Machine-learning estimates, not calculations

ML-HSE run on 4H-SiC, (Be_{Si} + Mo_{Si}) complex finished: binding energy (positive if they attract) (Be_Si(-1) + Mo_Si(+1) → Be_Si–Mo_Si(0)) = 1.63 eV